* Al3MgPd (space group No. 63): ML-r2SCAN shear modulus of elasticity 40.0 GPa